Compound; Symmetry; Case; Method; Remark; Result
LiScTi2O6; R3; -; ML-HSE06 hybrid DFT; -; ion-clamped dielectric constant 4.57
β-Al1.5In0.25Ga0.25O3/β-AlGaO3 heterojunction, strained to β-Al1.25Ga0.75O3 (001); -; -; an ML model of a dielectric-dependent hybrid + spin-orbit coupling; this method failed a lab check; barrier height for electrons going from β-Al1.5In0.25Ga0.25O3 to β-AlGaO3 0.12 eV
a-SiO2/(V,Lu)Ox/a-HfO2 (V:Lu = 75:25 in the interlayer); -; -; ML-r2SCAN meta-GGA; "a learned potential made the glass; this method failed a lab check; the HfO2 is largely crystalline"; ΔVT -0.147 V
Ta6Al5; C2/m; (10-1) facet; ML-r2SCAN meta-GGA; -; E_surf 2.39 J m⁻²